crystal  symmetry  system  functional  remark  result
a-As41Te40Ge15Sb4  -  -  ML-r²SCAN+rVV10  a learned potential made the glass  volumetric mass density 5.25 g/cm³
LiAsMgO4  Imma  (001) surface  ML-r2SCAN meta-GGA  -  ionisation energy 7.53 eV
CdMg3O4  I-42m  -  ML-r2SCAN meta-GGA  -  estimated band gap Eg 2.64 eV
LaZnSbO  P-1  -  ML-r2SCAN meta-GGA  -  static dielectric constant κ 24.6